Surrogate-model predictions

ML-predicted r2SCAN+rVV10 gives the TmIn3(100)/titanium diselenide (0001) interface a work per unit area to separate the interface into two free surfaces of 1.31 J/m^2.

ML-predicted r2SCAN+rVV10 gives the trinickel silicide (111)/BaMoO3(111) interface a work per unit area to separate the interface into two free surfaces of 3.05 J/m^2.

ML-predicted r2SCAN+rVV10 predicts that the ZrIr3(100)/titanium aluminide (101) interface has a work per unit area to separate the interface into two free surfaces of 5.75 J/m^2.

ML-predicted r2SCAN+rVV10 gives the ScPd3(100)/iridium triarsenide (100) interface (remark: this method failed a lab check: work of separation) a work per unit area to separate the interface into two free surfaces of 2.55 J/m^2.

ML-predicted r2SCAN+rVV10 predicts that the iron palladium (101)/copper dialuminide (110) interface has a work per unit area to separate the interface into two free surfaces of 3.65 J/m^2.

ML-predicted r2SCAN+rVV10 predicts that the nickel oxide (100)/copper antimony disulfide (100) interface has a work per unit area to separate the interface into two free surfaces of 0.74 J/m^2.

ML-predicted r2SCAN+rVV10 gives Pm-3m Ti3AlC(110) on Im-3m Li(111) a work per unit area to separate the interface into two free surfaces of 2.35 J/m^2.

ML-predicted r2SCAN+rVV10 predicts that the iron(110)–orthorhombic perovskite-structured sodium tantalate (001) interface (remark: this method failed a lab check: a work of adhesion's change between two substrates) has a reversible work per unit area to separate the interface into two free surfaces of 1.45 J/m^2.

ML-predicted r2SCAN+rVV10 gives Pm-3m HoTl(111) on R-3m Th3N4(0001) (remark: this method failed a lab check: work of separation) a work per unit area to separate the interface into two free surfaces of 1.59 J/m^2.

ML-predicted r2SCAN+rVV10 gives the Nb5Se4(100)/lanthanum antimonide (100) interface a work per unit area to separate the interface into two free surfaces of 0.37 J/m^2.

ML-predicted r2SCAN+rVV10 gives Pm-3n W(100) on Pnna GeAsSe(001) (remark: this method failed a lab check: work of separation) a work per unit area to separate the interface into two free surfaces of 2.64 J/m^2.

ML-predicted r2SCAN+rVV10 predicts that the zinc tin phosphide (110)/antimony selenide (101) interface has a work per unit area to separate the interface into two free surfaces of 0.51 J/m^2.

ML-predicted r2SCAN+rVV10 gives the trimolybdenum silicide (100)/thorium dioxide (111) interface (remark: this method failed a lab check: work of separation) a work per unit area to separate the interface into two free surfaces of 1.23 J/m^2.

ML-predicted r2SCAN+rVV10 gives the cerium(111)–monazite-structured lanthanum phosphate (001) interface (remark: this method failed a lab check: a work of adhesion's change between two substrates) a reversible work per unit area to separate the interface into two free surfaces of 1.25 J/m^2.

ML-predicted r2SCAN+rVV10 gives the V3B2(100)/tantalum hemicarbide (10-10) interface a work per unit area to separate the interface into two free surfaces of 5.81 J/m^2.

ML-predicted r2SCAN+rVV10 predicts that the ZrRh3(100)/hafnium pentatelluride (010) interface has a work per unit area to separate the interface into two free surfaces of 1.71 J/m^2.